Rough figures, taken from calculations and perturbed at random.

Method: approximate r²SCAN with HSE06 band edges; property: φ_Bn; structure: the Hf4CuSi4–β-Ga2O3(001) interface (remark: this method failed its lab check); value: about -0.41 eV.
Based on approximate r²SCAN (VASP, relaxed), the electron barrier height shift for substitutional In on Si site 1 of plane 2, with 4 Si nearest neighbors, in sample 1 of an amorphous Mo0.33Si0.67 contact to Si is estimated at 0.14 eV.
For reference, the approximate DFT-r2SCAN highest transition-state energy among solute hops for V(O)-mediated F(O) diffusion in zircon-type ZrSiO4 (3+ charge state) (remark: The r2SCAN search in 324 sites also met a path whose top is at only about 2.3 eV) is 3.11 eV.
Q: What is the approximate r²SCAN+rVV10 with HSE06 band edges CBM of YFeO3 relative to BiFeO3 for the orthorhombic YFeO3(001)/rhombohedral BiFeO3(11-20) heterointerface? A: 0.07 eV.
The CBM of SnSe2 relative to GeI2 for SnSe2 on GeI2, according to approximate r²SCAN+rVV10 with HSE06 band edges, is -1.06 eV.
In the case of the silicon–germanium complex (Si(In)–Ge(In)) in bixbyite indium oxide (Ia-3), the relative energy of the most stable configuration found at 5.08 Å separation (q = +2, closest pair set to zero) from approximate DFT-r2SCAN is about 0.5 eV.
Q: What is the approximate DFT-r2SCAN migration energy (E_m) parallel to [0 0 1] for diffusion of interstitial phosphorus in rutile tin dioxide (5+ charge state) (remark: r2SCAN's barrier changed by +0.60 eV from the smaller supercell to the larger, so it may not be converged in the cell's size)? A: about 1.16 eV.
Here the complex binding energy (energy cost of separating the pair) for (Nb(Ti)–H(i))^{••} formed from Nb(Ti)^{•} + H(i)^{•} for the hydrogen–niobium complex (H(i)–Nb(Ti)) in tetragonal strontium titanate (remark: sensitive to the host's soft mode; the perfect host can distort, which the reference lacks) is given by approximate DFT-r2SCAN as -0.37 eV.
For the hexagonal WS2(0001)/orthorhombic Ca3GeO(011) heterointerface, approximate r²SCAN+rVV10 with HSE06 band edges gives the CBM of WS2 relative to Ca3GeO as -0.30 eV.
